{"compound": "lithium magnesium nitride", "space_group": "P2₁/c", "system": "Li_{Mg}", "method": "ML-DD-RSH-CAM", "remark": "further charges may be stable", "E_CBM - E(1+/0) [eV]": 3.28}
{"compound": "TaMgO₃", "space_group": "Pbca", "system": "Hᵢ", "method": "ML-DD-RSH-CAM", "remark": "further charges may be stable", "E_CBM - E(1+/0) [eV]": 1.05}
{"compound": "zircon-type hafnium silicate", "system": "Sb_{O}", "method": "ML-r2SCAN with HSE06 band edges", "remark": "further charges may be stable", "E_CBM - E(1+/0) [eV]": 3.68}
{"compound": "Ca3SiO", "space_group": "Pm-3m", "system": "N on Si's site", "method": "ML-r2SCAN with HSE06 band edges", "remark": "further charges may be stable", "E_CBM - E(1+/0) [eV]": 0.10}
{"compound": "CuPmOSe", "space_group": "P4/nmm", "system": "Gd_{Cu}", "method": "ML-HSE06", "remark": "further charges may be stable; 4f levels left out", "E_CBM - E(1+/0) [eV]": 0.75}
{"compound": "ABW-type AlRbSiO₄", "system": "Ga_{Al}", "method": "ML-DD-RSH-CAM", "remark": "further charges may be stable", "E_CBM - E(1+/0) [eV]": 6.10}
{"compound": "Bi₂SrO₄", "space_group": "C2/c", "system": "Sb_{Bi}", "method": "ML-HSE06", "remark": "further charges may be stable", "E_CBM - E(1+/0) [eV]": 2.84}
{"compound": "Y₂BaSi₂O₇F₂", "space_group": "P1̄", "system": "Cl_{O}", "method": "ML-HSE06", "remark": "further charges may be stable", "E_CBM - E(1+/0) [eV]": 1.59}
{"compound": "zinc phosphorus triselenide", "space_group": "C2/m", "system": "V_{P}", "method": "ML-HSE06", "remark": "further charges may be stable", "E_CBM - E(1+/0) [eV]": 0.90}
{"compound": "indium arsenate", "space_group": "P2₁/c", "system": "V_{In}", "method": "ML-r2SCAN with HSE06 band edges", "remark": "further charges may be stable", "E_CBM - E(1+/0) [eV]": 2.46}
{"compound": "wurtzite-derived Mg₂PN₃", "system": "O_{N}", "method": "ML-DD-RSH-CAM", "remark": "further charges may be stable", "E_CBM - E(1+/0) [eV]": 1.92}
{"compound": "WBaSr₂O₆", "space_group": "P2₁/c", "system": "Sr_{Ba}", "method": "ML-DD-RSH-CAM", "remark": "further charges may be stable", "E_CBM - E(1+/0) [eV]": 3.81}